According to ML-r2SCAN+rVV10, a Li(100) (Im-3m)/LaAlO3(11-20) (R-3c) junction (remark: this method failed a lab check) has a work of separation of 1.2 J/m².
At the ML-r2SCAN+rVV10 level, I41/a SrWO4(001) on R3m MoS2(0001) (remark: this method failed a lab check) shows a work of separation of 0.3 J/m².
At the ML-r2SCAN+rVV10 level, a RbTbSe2(10-14) (R-3m)/PbBr2(101) (Pnma) junction (remark: this method failed a lab check) shows a work of separation of 0.5 J/m².
According to ML-r2SCAN+rVV10, P63/mmc InSe(0001) on F-43m BeS(110) (remark: this method failed a lab check) has a work of separation of 0.2 J/m².
According to ML-r2SCAN+rVV10, a SrN2O6(111) (Pa-3)/Bi2O3(10-1) (P2_1/c) junction (remark: this method failed a lab check) has a work of separation of 0.3 J/m².
At the ML-r2SCAN+rVV10 level, I-4 Ti3Ge(110) on Im-3m Nb(110) (remark: this method failed a lab check) shows a work of separation of 3.7 J/m².
According to ML-r2SCAN+rVV10, a Ru(0001) (P6_3/mmc)/Cu3NbS4(110) (P-43m) junction (remark: this method failed a lab check) has a work of separation of 2.0 J/m².
According to ML-r2SCAN+rVV10, a HfGe2(001) (Cmcm)/SrBi2O4(100) (C2/m) junction (remark: this method failed a lab check) has a work of separation of 0.7 J/m².